Estimates for ideal, clean interfaces

With estimated r2SCAN+rVV10, we obtain for Al(111) on TiSi(001) (FeB structure) (remark: this method has passed no lab check, and failed one on pairs that react) an interface separation energy of 2.3 J/m^2.

Calculations on rhombohedral NaInSe2 (10-14) on cubic RbF (100) with estimated r2SCAN+rVV10 yield a work of separation per unit area of 0.44 J/m^2.

With estimated r2SCAN+rVV10, we obtain for hexagonal BaAgP (10-10) on SiC (100) (F-43m) a work of separation per unit area of 2.85 J/m^2.

Calculations on tetragonal MgH2 (110) on stannite Cu2CdGeTe4 (001) with estimated r2SCAN+rVV10 yield a work of separation per unit area of 0.64 J/m^2.

Calculations on I4/mmm XeF2(101) on F-43m AlSb(110) with estimated r2SCAN+rVV10 yield a work of separation per unit area of 2.41 J/m^2.

With estimated r2SCAN+rVV10, we obtain for CsCl-type TbZn (111) on trigonal MgBr2 (0001) (remark: this method failed a lab check: work of separation) a work of separation per unit area of 0.74 J/m^2.

Calculations on Pm-3m YbPd(110) on I4/mmm WSi2(101) with estimated r2SCAN+rVV10 yield a work of separation per unit area of 2.7 J/m^2.

With estimated r2SCAN+rVV10, we obtain for R-3m MoB2(10-14) on P6/mmm VB2(10-12) a work of separation per unit area of 3.44 J/m^2.

With estimated r2SCAN+rVV10, we obtain for R-3m PtCoO2(0001) on Pm-3m TmTl(100) a work of separation per unit area of 5.84 J/m^2.

With estimated r2SCAN+rVV10, we obtain for cubic Cu3Au (110) on rutile IrO2 (100) a work of separation per unit area of 2.35 J/m^2.

Calculations on rhombohedral Sb (0001) on delafossite PtCoO2 (0001) with estimated r2SCAN+rVV10 yield a work of separation per unit area of 3.01 J/m^2.

Calculations on P4/mmm CuAu(001) on Pmmm KAuO2(010) with estimated r2SCAN+rVV10 (remark: this method failed a lab check: work of separation) yield a work of separation per unit area of 0.33 J/m^2.

With estimated r2SCAN+rVV10, we obtain for orthorhombic Ru4Si3 (001) on cubic ZrB12 (100) a work of separation per unit area of 3.65 J/m^2.

Calculations on Be(0001) on Si3N4(10−10) (α-silicon nitride structure) with estimated r2SCAN+rVV10 (remark: this method failed its lab check) yield an interface separation energy of 2.43 J/m^2.

Calculations on cubic LuNiSb (110) on cubic ScAuSn (110) with estimated r2SCAN+rVV10 yield a work of separation per unit area of 3.3 J/m^2.

With estimated r2SCAN+rVV10, we obtain for orthorhombic YSi (111) on hexagonal PtSb (10-10) a work of separation per unit area of 1.54 J/m^2.

Calculations on B2 HoMg (110) on β-Ta2N (11-2-1) with estimated r2SCAN+rVV10 yield a work of separation per unit area of 3.02 J/m^2.

Calculations on cubic BaSnO3 (110) on hexagonal CaIn2P2 (10-10) with estimated r2SCAN+rVV10 yield a work of separation per unit area of 0.78 J/m^2.

Calculations on I4/mcm Hf2Si(101) on Pm-3m TbZn(110) with estimated r2SCAN+rVV10 yield a work of separation per unit area of 2.75 J/m^2.

Calculations on hexagonal Ho (10-11) on CsCl-type YbIn (110) with estimated r2SCAN+rVV10 yield a work of separation per unit area of 2.07 J/m^2.

With estimated r2SCAN+rVV10, we obtain for tetragonal Hf3Te2 (001) on rhombohedral Ni3C (01-12) a work of separation per unit area of 1.53 J/m^2.

With estimated r2SCAN+rVV10, we obtain for I4/mcm CoSn2(100) on Fm-3m Pt(100) a work of separation per unit area of 3.51 J/m^2.

Calculations on I4/mcm TiSb2(110) on I41/amd YPO4(110) with estimated r2SCAN+rVV10 (remark: this method failed a lab check: work of separation) yield a work of separation per unit area of 1.2 J/m^2.

Calculations on rock-salt LiF (100) on rhombohedral NaInS2 (10-14) with estimated r2SCAN+rVV10 yield a work of separation per unit area of 0.32 J/m^2.

With estimated r2SCAN+rVV10, we obtain for Im-3m Na(100) on Im-3 IrAs3(100) (remark: this method failed a lab check: work of separation) a work of separation per unit area of 1.53 J/m^2.

With estimated r2SCAN+rVV10, we obtain for cubic Rb2SnCl6 (111) on fluorite ThO2 (111) a work of separation per unit area of 0.45 J/m^2.

Calculations on tetragonal VNi3 (112) on orthorhombic As2O5 (110) with estimated r2SCAN+rVV10 (remark: this method failed a lab check: work of separation) yield a work of separation per unit area of 2.24 J/m^2.

Calculations on Zr(0001) on Al-ended LiAlO2(101) (γ-LiAlO2 structure) with estimated r2SCAN+rVV10 (remark: this method failed a lab check: a work of adhesion's change between two substrates) yield an interface separation energy of 2.36 J/m^2.

Calculations on cubic BaF2 (110) on tetragonal TeO2 (110) with estimated r2SCAN+rVV10 yield a work of separation per unit area of 0.31 J/m^2.

Calculations on Nb(110) on Al-ended Ti2AlC(0001) (211 MAX structure) with estimated r2SCAN+rVV10 (remark: this method has passed no lab check, and failed one on pairs that react) yield an interface separation energy of 3.88 J/m^2.

With estimated r2SCAN+rVV10, we obtain for cubic Ca (111) on orthorhombic BaCO3 (100) (remark: this method failed a lab check: work of separation) a work of separation per unit area of 0.76 J/m^2.

With estimated r2SCAN+rVV10, we obtain for the orthorhombic perovskite-structured NaTaO3 (010)–Li (110) interface (remark: this method failed a lab check: a work of adhesion's change between two substrates) an interface separation energy of 1 J/m^2.